Estimated by a model fitted to DFT

According to ML-estimated HSE06, a defect pair of a substitutional silver impurity and a substitutional tin impurity in Si has a binding energy (positive if they attract) (Ag_Si(+1) + Sn_Si(0) → Ag_Si–Sn_Si(+1)) of 0.34 eV.